Crystal  Space group  Functional  Estimated band gap [eV]
Ba10Ca3Mg2Sr5Te20  P-1, no. 2  ML-HSE06 hybrid DFT  2.33
F4O3Sb2  Pcca, no. 54  ML-GW (G0W0@r2SCAN)  4.87
As4Ba2Cu3Mn  P-4m2, no. 115  ML-HSE06 hybrid DFT  0.00
In2MoSe4Te5W  F222, no. 22  ML-HSE06 hybrid DFT  0.77
GeN2Sr  C2/m, no. 12  ML-HSE06 hybrid DFT  3.52
Cu12K3RbSe8  P-3m1, no. 164  ML-HSE06 hybrid DFT  1.97
Cu21Ni3P8Pd4  R3m, no. 160  ML-HSE06 hybrid DFT  0.00
aluminium monoxycarbide  P-4m2, no. 115  ML-HSEsol  1.68
SrLaMg2Ga  Pbam  ML-HSE06 hybrid DFT  0.00
AsKTe2Y2  P-3m1, no. 164  ML-HSE06 hybrid DFT  0.99
Ga3Rb  I-4m2, no. 119  ML-HSE06 hybrid DFT  0.52
In4Mg2S5Se3  Cm, no. 8  ML-HSE06 hybrid DFT  1.74
Mg17Mn3SSe20Zn  C2, no. 5  ML-HSE06+D3  3.30
SrZnF4  I4/mcm  ML-HSE06 hybrid DFT  6.98
SrGeSb2  R-3m  ML-HSE06 hybrid DFT  0.00
CaO4Yb2  Pnma, no. 62  ML-HSE06 hybrid DFT  4.48